Approximate values from a learned model for known or invented materials (not first-principles results)

When Ag$_{4}$CuGa$_{4}$InSe$_{10}$ (#33) is calculated with ML-r2SCAN meta-GGA, the maximum longitudinal piezoelectric coefficient e$_{33}$* is 0.14 C/m². We ran ML-r2SCAN+rVV10 and r2SCAN on Mo$_{2}$Se$_{3}$O (#156) and found that its wavenumber ν̃ of the most intense IR line is 432 1/cm. When Ga$_{4}$ZnRh$_{3}$Sr$_{2}$ (#115) is calculated with ML-r2SCAN meta-GGA, the reflectance (λ = 550 nm) is 59.6 %. We ran ML-HSE06 hybrid DFT on MgNiO$_{3}$ (#11) and found that its magnetic polarization J is 0.003 T. When Zn$_{2}$N$_{11}$H$_{3}$ (#14) is calculated with ML-r2SCAN shifted to the HSE06 gap, the static refractive index n(0) is 1.74. When Mg10Ga4Ag6Rh11 (R-3m) is calculated with ML-r2SCAN meta-GGA, the volume-normalised absorption cross-section of a small spherical particle in water over 400–700 nm is 22.4 μm²/μm³. We ran ML-r2SCAN meta-GGA on Mn$_{2}$Pu (#141) and found that its predicted E$_{g}$^SOC is 0.00 eV. We ran ML-HSE06 hybrid DFT on CaRbAsO$_{4}$ (#11) and found that its predicted minimum direct band gap is 5.85 eV.